Predictions of a model fitted to DFT for real and hypothetical materials (not first-principles results).

[ML-r²SCAN] PRh2 (space group Pnma, orthorhombic), rhodium–phosphorus anti-site defect pair, charge: 0: energy to exchange two nearby atoms = 3.44 eV
[ML-r2SCAN+rVV10] tantalum (100) on scandium monosilicide (001) (remark: this method failed a lab check): work of separation = 3.33 J/m²